Compound	Space group	Case	Theory	Enthalpy of solution from the pure element [eV]
Rh	No. 12	isolated Zn solute atom	ML-r2SCAN+rVV10	-0.44
Ni	-	isolated S solute atom	ML-r2SCAN meta-GGA	0.42
Ca	No. 229	isolated In solute atom	ML-r2SCAN meta-GGA	-0.72
Ir	Fm-3m	dilute Mn solute	ML-r2SCAN meta-GGA	-0.92